# Approximate values from a learned model for possibly hypothetical materials (not simulated directly)

| compound | method | remark | static dielectric constant |
|---|---|---|---|
| amorphous Sc0.35La0.29Hf0.26Al0.1OxNy (N/(N+O) = 0.4) | ML-DFT-r2SCAN | a learned potential made the glass | 23.2 |
| amorphous Y0.71Bi0.29O1.5 | ML-DFT-r2SCAN | a learned potential made the glass | 20.5 |
| amorphous BOxNy (N/(N+O) = 0.14) | ML-DFT-r2SCAN | a learned potential made the glass | 3.84 |
| amorphous K0.54Si0.46OxNy (N/(N+O) = 0.23) | ML-DFT-r2SCAN | a learned potential made the glass | 7.7 |
| amorphous Ge55Sb8Se37 | ML-DFT-r2SCAN | a learned potential made the glass | 22.9 |
| amorphous W0.81Si0.12Zn0.07O2.74 | ML-DFT-r2SCAN | a learned potential made the glass | 9.9 |
| amorphous As12S82Se6 | ML-DFT-r2SCAN | a learned potential made the glass | 5.57 |
| amorphous Ga2O3-doped SiO2 (16.3 mol% Ga2O3) | ML-DFT-r2SCAN | a learned potential made the glass | 5.03 |
| amorphous Si66Na17Sr11Ta6 oxide | ML-DFT-r2SCAN | a learned potential made the glass | 6.26 |
| amorphous Al2O3-HfO2-WO3 (33.3 mol% Al2O3 and 32 mol% WO3, balance HfO2) | ML-DFT-r2SCAN | a learned potential made the glass | 11.2 |
| amorphous Si63Al31Ni6 oxide | ML-DFT-r2SCAN | a learned potential made the glass | 4.97 |
| amorphous Sn58Zn29Al13 oxide | ML-DFT-r2SCAN | a learned potential made the glass | 13.9 |